Properties predicted by machine learning for known or invented materials.

ML-r2SCAN with HSE06 band edges run on Ag2GeS3 (Cmc21, No. 36), point defect Al_Ge (remark: further charges may be stable) finished: E(0/1−) - E_VBM = 0.17 eV
ML-r2SCAN with HSE06 band edges run on NaPbB5O9 (P21/c, No. 14), point defect Be_B (remark: further charges may be stable) finished: E(0/1−) - E_VBM = 1.32 eV
ML-r2SCAN+rVV10 with HSE06 band edges run on AgIn3As2Se2 (P-4m2, No. 115), point defect N_Se (remark: further charges may be stable) finished: E(0/1−) - E_VBM = 0.17 eV
ML-HSE06 run on Ti2CoIrAs2 (Pm, No. 6), point defect V_Ti (remark: further charges may be stable) finished: E(0/1−) - E_VBM = 0.57 eV
ML-DD-RSH-CAM run on LiZn3InS5 (P1, No. 1), point defect V_Li (remark: further charges may be stable) finished: E(0/1−) - E_VBM = 0.79 eV
ML-r2SCAN with HSE06 band edges run on Li2SiS3 (Cmc21, No. 36), point defect V_Li (remark: further charges may be stable) finished: E(0/1−) - E_VBM = 1.15 eV
ML-r2SCAN with HSE06 band edges run on RuSiO4 (P63/m, No. 176), point defect V_Ru (remark: further charges may be stable) finished: E(0/1−) - E_VBM = 1.18 eV
ML-HSE06 run on Hf3GeO8 (I-42m), As on Hf's site (remark: further charges may be stable) finished: E(0/1−) - E_VBM = 2.94 eV
ML-HSE06 run on La3CuSnSe7 (P63, No. 173), point defect Ni_Sn (remark: further charges may be stable) finished: E(0/1−) - E_VBM = 0.15 eV
ML-HSE06 run on Be2SiS4 (Pnma, No. 62), point defect Si_S (remark: further charges may be stable) finished: E(0/1−) - E_VBM = 2.70 eV
ML-HSE06 run on ordered AlAs0.5P0.5 (P-4m2, No. 115), point defect Ge_As (remark: further charges may be stable) finished: E(0/1−) - E_VBM = 0.62 eV
ML-r2SCAN+rVV10 with HSE06 band edges run on ScAsS3 (Pnma, No. 62), point defect Cr_Sc (remark: further charges may be stable) finished: E(0/1−) - E_VBM = 1.49 eV
ML-r2SCAN with HSE06 band edges run on Sr3(BO3)P (P63/mmc, No. 194), point defect N_O (remark: further charges may be stable) finished: E(0/1−) - E_VBM = 0.94 eV
ML-HSE06 run on Al5V2P3O20 (P-1), O vacancy (remark: further charges may be stable) finished: E(0/1−) - E_VBM = 3.77 eV
ML-HSE06 run on BiLu7O12 (C2/m, No. 12), point defect N_O (remark: further charges may be stable) finished: E(0/1−) - E_VBM = 0.85 eV
ML-HSE06 run on palladium thiophosphate (P-3m1, No. 164), point defect N_S (remark: further charges may be stable) finished: E(0/1−) - E_VBM = 1.11 eV